Surrogate-model predictions

According to estimated r2SCAN+rVV10, As (0001) [R3̄m] grown on Ag₂GeS₃ (010) [Cmc2₁] (remark: this method failed a lab check: work of separation) has a work of separation of 0.49 J/m².

According to estimated r2SCAN+rVV10, YCu₅ (0001) [P6/mmm] grown on Ru₄Si₃ (010) [Pnma] has a work of separation of 3.62 J/m².